Predictions of a model fitted to DFT for real and hypothetical materials (not calculations):

PdSb on Si(001); ML-r2SCAN; interface energy 0.55 J m⁻²
NiB on Cd2SeTe(110); ML-r2SCAN; interface energy 1.03 J m⁻²
BAs(110)–La<sub>3</sub>Sn<sub>7</sub> interface; ML-r2SCAN; interface energy 0.38 J m⁻²
AlGaN<sub>2</sub>(0001)–NiSi interface; ML-r2SCAN; interface energy 1.40 J m⁻²
InAs(001)–PtSb interface; ML-r2SCAN; interface energy 0.61 J m⁻²
AlGaN<sub>2</sub>(000-1)–Pt<sub>3</sub>Ga interface; ML-r2SCAN; interface energy 1.32 J m⁻²
H-terminated diamond(111)–Zr<sub>2</sub>Cu interface; ML-r2SCAN; interface energy 0.65 J m⁻²
InGaAs<sub>2</sub>(001)–ScNiSi interface; ML-r2SCAN; interface energy 0.23 J m⁻²
3C-SiC(001)–Y interface; ML-r2SCAN; interface energy 0.75 J m⁻²
β-Ga<sub>2</sub>O<sub>3</sub>(-201)–PdCoO<sub>2</sub> interface; ML-r2SCAN; interface energy 0.42 J m⁻²
AlAs(001)–TaNi<sub>2</sub> interface; ML-r2SCAN; interface energy 1.15 J m⁻²
Hf5Ga3 on AlGaAs2(001); ML-r2SCAN; interface energy 0.18 J m⁻²
AlGaN<sub>2</sub>(0001)–YSi interface; ML-r2SCAN; interface energy 0.62 J m⁻²
ZnS(110)–ZrGe interface; ML-r2SCAN; interface energy -0.15 J m⁻²
ZnO(000-1)–Ru<sub>2</sub>P interface; ML-r2SCAN; interface energy 1.35 J m⁻²
HfGa2 on AlN(10-10); ML-r2SCAN; interface energy 2.03 J m⁻²